Mg3Cr2S6 in P-31c, H_i center
functional: ML-r²SCAN with HSE06 band edges
remark: further charges may be stable
transition level ε(1+/0) measured from the VBM: 1.8 eV

TiCu14Te16Se7 in P-3
functional: ML-HSE06
predicted band gap: 0.0 eV

Cs2PdSe2 in Immm, (001) surface, from the bulk band edges
functional: ML-HSE06
ionization potential: 2.3 eV

K2Be12Sb4O23 in R32, (01-12) facet
functional: ML-r²SCAN
ionization potential: 6.0 eV

AlP–Cd0.1875Mg0.8125Se heterointerface on a (110) GaSb substrate
functional: ML-HSE06 with spin–orbit coupling
remark: this method failed a lab check
CBO (Cd0.1875Mg0.8125Se relative to AlP): 0.4 eV

MnVP2O7 in Immm
functional: ML-PBEsol+U
remark: without LO-TO splitting
ω_max(Γ): 1166 1/cm

Y-La-O-N glass (cation ratio Y:La = 56:44, N/(N+O) = 0.43)
functional: ML-r²SCAN with HSE06's shift
remark: a learned potential made the glass; this method failed a lab check
predicted Tauc-plot optical bandgap: 2.8 eV

Pm-3m ScPd3(100) on F-43m ZnSe(100)
functional: ML-r²SCAN+rVV10 with HSE06 band edges
remark: this method failed a lab check
barrier height ΦBn: 1.3 eV

Sm2Ni3Ge5 in Ibam
functional: ML-r²SCAN
ωp: 3.2 eV

1L α-In2Se3 (octahedral In down) supported on RuO2(110)
functional: ML-r²SCAN+rVV10 with HSE06 band edges
remark: this method failed a lab check
barrier height ΦBn: 0.1 eV

a-Si0.9Lu0.1O1.19N0.51/1L MoS2
functional: ML-r²SCAN with hybrid band edges
remark: a learned potential made the glass; this method failed a lab check
CBO (Si0.9Lu0.1O1.19N0.51 relative to MoS2): 2.6 eV

Sm(NH2SO3)3·2H2O in P-1
functional: ML-r²SCAN+rVV10
effective mass of a hole (m*h): 19 m_0